## CsK2IrH6 (cesium potassium iridium hydride) in Fm-3m, no. 225
ML-r2SCAN+rVV10 results
isotopically pure average lattice thermal conductivity at 300 K (r2SCAN, BTE): 3.6 W/(m K)

## IrCr2V3MnN4 in Pmm2, no. 25
ML-DFT-r2SCAN results
shear modulus: 158 GPa

## ScWN3 (scandium tungsten nitride) in P2_1/m, no. 11, (10-1) surface, from the bulk band edges
ML-DFT-HSE06 results
valence band maximum below the vacuum level: 6.01 eV

## Ru4Zn5AlHfLa6 in P4_2/mnm, no. 136
ML-DFT-PBEsol results
estimated E_gap: 0.00 eV

## MgLi2SiS4 in I-4, no. 82
ML-DFT-r2SCAN results
remark: without LO-TO splitting
highest phonon wavenumber at q = 0 (without LO–TO splitting): 494 1/cm

## CaScAlCoIr4 in Cmcm
ML-DFT-r2SCAN results
plasma energy ħω_p: 3.40 eV

## NaCsHgO2 (sodium cesium mercury oxide) in Cccm, no. 66, (101) surface
ML-DFT-r2SCAN results
E_surf: 0.27 J/m^2

## Al0.25Ga0.75Sb/AlAs0.125Sb0.875 on GaSb(001)
ML-HSE06 + spin-orbit coupling results
remark: this method failed a lab check
hole barrier from Al0.25Ga0.75Sb into AlAs0.125Sb0.875: 0.41 eV

## Cu3Au(111) in contact with ZrO2(110) (polar orthorhombic hafnia type)
ML-r2SCAN+rVV10 with HSE06 band edges results
n-type barrier height: 2.34 eV

## RbMgAlS3 in Cmcm, (201) surface
ML-DFT-r2SCAN results
valence band maximum below the vacuum level: 5.28 eV

## KTa0.25Nb0.75O3/YLuO3 interface, pseudomorphic on Ba0.5Pb0.5SnO3(001)
an ML model of a dielectric-dependent hybrid + spin-orbit coupling results
remark: this method failed a lab check
electron barrier from KTa0.25Nb0.75O3 into YLuO3: 3.54 eV

## FeSn on top of GaSb(100)
ML-r2SCAN with HSE06 band edges results
remark: this method failed a lab check
n-type barrier height: 0.36 eV